ML-HSE predicts that HfUPPb<sub>3</sub>NO<sub>9</sub> (space group #76) has a predicted E<sub>gap</sub> of 3.3 eV.

ML-r²SCAN+rVV10 gives amorphous Y<sub>0.69</sub>Al<sub>0.31</sub>O<sub>1.35</sub>N<sub>0.1</sub> (remark: a learned potential made the glass) a modulus of elasticity of 116 GPa.

ML-r²SCAN+rVV10 predicts that NiCu<sub>2</sub>SnP<sub>4</sub> (space group #14) has a predicted E<sub>gap</sub> of 0.0 eV.

ML-r²SCAN+rVV10 predicts that PtSi(111) (MnP type) with a Mo(110) overlayer (remark: this method failed a lab check) has a work of interfacial separation per unit area of 4.0 J m⁻².

ML-r²SCAN+rVV10 predicts that the (0001) surface of ZrPt7Se24 (space group R3m) has a γ<sub>surf</sub> of 0.2 J m⁻².

ML-r²SCAN+rVV10 predicts that Rb5Cd4As2Te2I3 (space group P4/mmm) has a bulk modulus B of 21 GPa.

ML-r²SCAN with hybrid band edges predicts that amorphous BScS3 on GaN (remark: a learned potential made the glass; this method failed a lab check) has a ΔE<sub>c</sub> (barrier for electrons) of 1.7 eV.

ML-r²SCAN+rVV10 gives IrTe<sub>8</sub>I<sub>5</sub> (space group #2) an effective hole mass of 1.0 mₑ.

ML-r²SCAN with HSE06 band edges gives Ni on Hg's site in Hg2Ge2AsP3 (space group C2) (remark: further charges may be stable) an acceptor level (0/-) above E<sub>v</sub> of 0.4 eV.

ML-r²SCAN predicts that PtBe4In (space group F-43m) has a bulk modulus B of 147 GPa.

ML-HSE predicts that a titanium-on-aluminum substitution in zinc thioaluminate (space group #227) (remark: further charges may be stable) has an acceptor level (0/-) above E<sub>v</sub> of 3.0 eV.

ML-r²SCAN with HSE06 band edges predicts that ScAs on Si(110), with segregated Zr (remark: this method failed a lab check) has a φ<sub>Bn</sub> of 0.5 eV.

ML-r²SCAN predicts that Y<sub>4</sub>MoW<sub>4</sub>O<sub>21</sub> (space group #2) has a rigidity modulus of 40 GPa.

ML-r²SCAN+rVV10 with HSE06 band edges predicts that MgO(001) (rock salt type) with a NiAl(110) overlayer has a φ<sub>Bn</sub> of 3.6 eV.

ML-r²SCAN predicts that MgSn<sub>3</sub>(P<sub>2</sub>O<sub>7</sub>)<sub>2</sub> (space group #14) has an effective hole mass of 2.0 mₑ.

ML-r²SCAN with HSE06 band edges gives Y on La's site in La2W2O9 (space group P-1) (remark: further charges may be stable) a donor level (+/0) above E<sub>v</sub> of 0.9 eV.